Values estimated by a neural network for possibly hypothetical materials (not simulated directly):

[ML-r2SCAN meta-GGA] Sc2VO4(AsO4) in Cm, No. 8: hole mass = 4.0 m_e